Estimates for ideal, clean interfaces

{"compound": "Pm-3m SrMg(110) on Im-3m Ir3Ge7(100)", "method": "ML-predicted r2SCAN+rVV10", "ideal work of separation [J m-2]": 2.23}
{"compound": "NbIr3(110) (Pm-3m)/Rh(110) (Fm-3m) interface", "method": "ML-predicted r2SCAN+rVV10", "ideal work of separation [J m-2]": 6.79}
{"compound": "CuGaO2(01-12) (R-3m)/SnF3(110) (Fm-3m) interface", "method": "ML-predicted r2SCAN+rVV10", "ideal work of separation [J m-2]": 0.58}
{"compound": "Au(111) (Fm-3m)/SrH2(001) (Pnma) interface", "method": "ML-predicted r2SCAN+rVV10", "remark": "this method failed a lab check: work of separation", "ideal work of separation [J m-2]": 1.12}
{"compound": "Au(110) (Fm-3m)/ZrO2(110) (Pca21) interface", "method": "ML-predicted r2SCAN+rVV10", "remark": "this method failed a lab check: work of separation", "ideal work of separation [J m-2]": 1.11}
{"compound": "PdCu3(100) (Pm-3m)/NbGa3(001) (I4/mmm) interface", "method": "ML-predicted r2SCAN+rVV10", "ideal work of separation [J m-2]": 4.08}
{"compound": "Pt2Si(101) (I4/mmm)/W(100) (Im-3m) interface", "method": "ML-predicted r2SCAN+rVV10", "ideal work of separation [J m-2]": 4.09}
{"compound": "Fm-3m Rh2P(100) on Fm-3m TaC(100)", "method": "ML-predicted r2SCAN+rVV10", "ideal work of separation [J m-2]": 3.76}
{"compound": "MoN(11-20) (P63mc)/CuBr(110) (F-43m) interface", "method": "ML-predicted r2SCAN+rVV10", "remark": "this method failed a lab check: work of separation", "ideal work of separation [J m-2]": 1.42}
{"compound": "Sr2Sn(100) (Pnma)/ZnGeN2(100) (Pna21) interface", "method": "ML-predicted r2SCAN+rVV10", "ideal work of separation [J m-2]": 1.84}
{"compound": "TmNiSb(110) (F-43m)/BeO(11-20) (P63mc) interface", "method": "ML-predicted r2SCAN+rVV10", "ideal work of separation [J m-2]": 0.77}
{"compound": "P6/mmm TaB2(0001) on P63/mmc Zr(0001)", "method": "ML-predicted r2SCAN+rVV10", "ideal work of separation [J m-2]": 6.68}